Estimates, from a fitted model

A: Li2Mg3S4 has an ML-estimated thermal conductivity λ of 8.7 W m⁻¹ K⁻¹.
Datasheet — Sn$_{4}$As$_{1.855}$P$_{0.795}$ (R$\bar{3}$m)
ML-estimated thermal conductivity κ ........ 10.8 W m⁻¹ K⁻¹
The reference value for the ML-estimated total thermal conductivity of ordered Ca$_{2}$Hf$_{1.5}$Zr$_{0.5}$Pt$_{3}$O$_{12}$ is 2.7 W/(m K).
Chapter 3 focuses on Pd$_{12}$Yb$_{2}$P$_{7}$, with an ML-estimated total thermal conductivity of 0.109 W/(cm K).
ML-estimated thermal conductivity k [Al$_{2}$Cs$_{3}$I$_{6}$Cl$_{3}$] = 0.77 W/(m K)
Actually the ML-estimated thermal conductivity of IrSn$_{3}$ is 15.0 W/(m K).
The ML-estimated thermal conductivity shown by VDy$_{6}$Se$_{2}$ is 1.51 W/(m K).
Re: ML-estimated thermal conductivity of LiKO$_{7}$Se$_{2}$ (space group P$\bar{1}$)
It's 0.0169 W/(cm K).
In contrast, AsTaRu has an ML-estimated thermal conductivity k of 8 W m⁻¹ K⁻¹.
The ML-estimated thermal conductivity characteristic of SbAsSe$_{3}$ (space group Pnma) is 0.74 W/mK.
MnSe$_{3}$ features an ML-estimated room-temperature thermal conductivity of 3.32 W m⁻¹ K⁻¹.
At 300 K, TiTe5 has an ML-estimated coefficient of thermal conductivity of 2.11 W/(m K).